Estimates, from a fitted model

Table. ML-estimated energy gap [eV].
Fe0.91B0.09N 0.55
Cd3N2 0.41
Ca3.5Nd0.5Bi3 0.34
Ni0.8Cu0.2Fe2O4 1.97
Rb4BaMo6S6O33 3.01
BaIn2Se0.8Te3.2 1.62
LaSbO2Br2 3.43
CsNb3(GeO6)2 3.69
Si2.4Sb0.6H2 1.78
(NH4)2SnOF4 5.78
Te0.8S0.2 0.67
Fe2S3 0.82
Zn3B3P5 1.77
Mg2ErVO6 3.28
CuBiO3 1.14
Al0.2In0.8As 0.84
Cd2SrSe3 2.30
AgYbSnS4 1.65
Zn0.05In0.95Sb0.95Te0.05 0.36
GaSb0.51As0.49 0.80
TbP2ErO8 7.91
Ga2SiO (R-3m) 1.16
Nb2V3Bi9Pd3O32 1.80
K3La0.96Ce0.04P2O8 7.51
Sc2Mo2.75W0.25O12 3.73
Y0.99Ce0.01AsO4 5.88
Sr2TeO5 4.03
Yb0.15Ho2.85S6Ga 2.75
RhOF 1.84
Tl2PdS2 0.74
Gd3Fe2Al2.75Ga0.25O12 2.82
Ba2Cu(BrO)2 2.02